Values estimated by a neural network for materials that may not exist:

ML-r2SCAN+rVV10 with HSE06 band edges run on germanium diselenide (GeSe2) (space group #122), Sb-on-Ge substitution, defect formation energy minimized over growth conditions (remark: further charges may be stable) finished: formation energy with Fermi level in mid gap = 1.0 eV
ML-HSE06 on a learned potential's paths run on BaRu2O6 (space group P-31m), Ba migration by the vacancy mechanism, charge: 2, path: the easiest finished: migration barrier = 2.0 eV
ML-r2SCAN+rVV10 run on strontium (Sr) (space group #166), single manganese impurity atom finished: heat of solution from its element = 1.0 eV
ML-r2SCAN+rVV10 with HSE06 band edges run on Sb(01-12)/1L-MoSi2N4 contact (remark: this method failed a lab check) finished: electron barrier = 0.5 eV
ML-r²SCAN run on bcc chromium metal, single tellurium impurity atom finished: heat of solution from its element = 2.2 eV
ML-r²SCAN run on AuIr3Co2Zr3Tm9 (space group #62) finished: resistivity at 300 K = 146 μΩ cm
ML-r2SCAN+rVV10 run on amorphous Al35As34Te5S26 (remark: a learned potential made the glass) finished: Young's modulus = 50 GPa
ML-r2SCAN+rVV10 run on PbTaYClF9 (space group #62), (011)-oriented surface finished: surface energy = 0.5 J/m2
ML-r²SCAN run on GaZn4Sc5 (space group #123) finished: bulk modulus = 83 GPa
ML-r²SCAN run on boron subphosphide (B6P) (space group #64) finished: electron effective mass = 0.5 m_e
ML-r2SCAN+rVV10 run on Tl(10-10)/1L-MoSSe (Se side down) contact finished: unrelaxed work of separation = 0.4 J/m²
ML-r²SCAN run on stack with P oxide between amorphous SiO2 and amorphous HfO2 (remark: a learned potential made the glass; this method failed a lab check; the HfO2 is largely crystalline) finished: threshold shift = -0.48 V